Rough figures, taken from calculations and perturbed at random

Within approximate HSE06, a N_O substitution paired with a titanium atom occupying a hafnium site in monoclinic HfO2 in P21/c is found to have a transition level above valence band (+3/+2) of 1.7 eV.